Learned estimates of DFT results for known or invented materials (not simulated directly)

ML-r2SCAN+rVV10 predicts that amorphous Mg52N48 (ρ = 2.618 g/cm³) (remark: a learned potential made the glass) has an elastic modulus of 159 GPa.

ML-r2SCAN+rVV10 gives amorphous Ge30As20Te39Se11 (remark: a learned potential made the glass) a mass density (ρ) of 5.12 g/cm3.

ML-r2SCAN predicts that triclinic NiNp3O10(1-10) [P-1] has an ionization energy of 6.44 eV.

ML-r2SCAN gives monoclinic Mg3Sr5Pt4O16(001) [P2] an ionization energy of 3.63 eV.

ML-r2SCAN gives MgMn2AgRh4 [P-3m1] a G of 65 GPa.

ML-r2SCAN predicts that tetragonal Zr4Zn2CuP [P4/mcc] has a ρ(300 K) of 98 uOhm cm.

ML-r2SCAN gives a W3Bi/a-HfSiO4 gate stack (remark: a learned potential made the glass; this method failed a lab check) an effective workfunction Φ_eff of 4.37 eV.

ML-r2SCAN predicts that crystalline W3Nb on amorphous HfO2 (remark: a learned potential made the glass) has an unrelaxed W_ad of 3.09 J/m^2.